# Surrogate-model predictions for materials that may not exist (not calculations)

Calculations on orthorhombic Zn₂MnTa in Pmma, no. 51 with ML-DFT (r2SCAN) yield a density of 10 g/cm³. With ML-r2SCAN+rVV10, we obtain for Cu2MoZr in P4/mmm a largest atomic moment of 0.34 μB. With ML-DFT (r2SCAN), we obtain for Nd3Zn4PdPt in P2/m a permittivity at 633 nm (ε2) of 15. With ML-DFT (r2SCAN), we obtain for orthorhombic VGa₂O in Cmmm, no. 65 an absorption of a small sphere in water (700 to 1350 nm) of 4.2 μm²/μm³.